Estimates for ideal, clean interfaces

## hexagonal Pd2Si(0001)/cubic GaN(111)B stack
ML-estimated r²SCAN+rVV10 results
remark: this method failed a lab check: work of separation
work of separation per unit area: 3.05 J m-2